Estimates, from a fitted model

Table. ML-estimated band gap [electron volts].
LaLiSiO4: 7.20
NaYW4O10: 1.12
La5Cu6.23Ag0.1S7O4: 2.20
Fe1.06Zn1.94O4: 1.52
Pb0.4Pd0.6I2: 1.57
Pb0.99Sr0.01Se: 0.25
CoAlTeO6: 2.64
GaScBa2Se5: 2.03
RbCrSe2O6: 3.03
Te11PtSe6: 0.61
InK3Te3: 2.19
Pr2SnSrO6: 4.39
CuCs2PS4: 2.69
Tl1.8Li0.2Te: 0.49
AlP0.05As0.95: 2.16
Li0.2Zn0.8Sn1.5Ga0.5N3: 1.77